Approximate values from a learned model (not first-principles results):

Au₄BaBi₁₂ (Im3̄) | ML-r²SCAN+rVV10 (remark: probably metallic, and in good metals electrons carry most of the heat) | κ_ph,min 0.291 W/m·K
Ca₃MgO (Cm) | ML-r2SCAN (remark: probably metallic, and in good metals electrons carry most of the heat) | κ_ph,min 0.683 W/m·K
YNi4Zn (P-6m2) | ML-r2SCAN (remark: probably metallic, and in good metals electrons carry most of the heat) | κ_ph,min 1.12 W/m·K
Ge₂InLa₂Zn₄ (I4/mmm) | ML-r2SCAN (remark: probably metallic, and in good metals electrons carry most of the heat) | κ_ph,min 0.667 W/m·K
Ir₅Sc (P6̄2m) | ML-r2SCAN (remark: probably metallic, and in good metals electrons carry most of the heat) | κ_ph,min 0.94 W/m·K
GeNiRh₂Sn (I4mm) | ML-r2SCAN (remark: probably metallic, and in good metals electrons carry most of the heat) | κ_ph,min 0.91 W/m·K
Ca₃Ge₂In₃Zn (P6̄2m) | ML-r2SCAN (remark: probably metallic, and in good metals electrons carry most of the heat) | κ_ph,min 0.626 W/m·K
MgH₁₀C₁₀P₂O₂I (C2) | ML-r²SCAN+rVV10 | κ_ph,min 0.616 W/m·K
GeLaPd₂Sb (P4/nmm) | ML-r2SCAN (remark: probably metallic, and in good metals electrons carry most of the heat) | κ_ph,min 0.603 W/m·K
Ba2Pt3CuGa4 (P-4m2) | ML-r2SCAN (remark: probably metallic, and in good metals electrons carry most of the heat) | κ_ph,min 0.431 W/m·K
Ca₁₅Mg₄Pd₇Zn₂ (I4/mmm) | ML-r2SCAN (remark: probably metallic, and in good metals electrons carry most of the heat) | κ_ph,min 0.517 W/m·K
B₉₀Ta₄₄Y (C2/m) | ML-r2SCAN (remark: probably metallic, and in good metals electrons carry most of the heat) | κ_ph,min 1.92 W/m·K
Ba₂Bi₃Ca₄O₂ (I4/mmm) | ML-r²SCAN+rVV10 (remark: probably metallic, and in good metals electrons carry most of the heat) | κ_ph,min 0.443 W/m·K
VMnRuIr (F-43m) | ML-r2SCAN (remark: probably metallic, and in good metals electrons carry most of the heat) | κ_ph,min 1.17 W/m·K
Ba2MgSc6 (P-3m1) | ML-r2SCAN (remark: probably metallic, and in good metals electrons carry most of the heat) | κ_ph,min 0.479 W/m·K
In₂Rh₂Th (Cmc2₁) | ML-r2SCAN (remark: probably metallic, and in good metals electrons carry most of the heat) | κ_ph,min 0.540 W/m·K
CaScIn2O2 (Immm) | ML-r2SCAN (remark: probably metallic, and in good metals electrons carry most of the heat) | κ_ph,min 0.749 W/m·K
AlLa₂Pd₄Si₃ (P4̄m2) | ML-r2SCAN (remark: probably metallic, and in good metals electrons carry most of the heat) | κ_ph,min 0.802 W/m·K
Ag₂Cl₆Ge (P2₁/c) | ML-r2SCAN | κ_ph,min 0.355 W/m·K
As₁₅PSr₃ (Fm3̄m) | ML-r²SCAN+rVV10 | κ_ph,min 0.460 W/m·K
Hf4SiBi2 (P42/mnm) | ML-r2SCAN (remark: probably metallic, and in good metals electrons carry most of the heat) | κ_ph,min 0.546 W/m·K
Ti6CuGa (C2/m) | ML-r2SCAN (remark: probably metallic, and in good metals electrons carry most of the heat) | κ_ph,min 1.05 W/m·K
benitoite (BaO₉Si₃Ti) | ML-r2SCAN | κ_ph,min 1.54 W/m·K
AlGe₃Zr₂ (P4̄m2) | ML-r2SCAN (remark: probably metallic, and in good metals electrons carry most of the heat) | κ_ph,min 1.04 W/m·K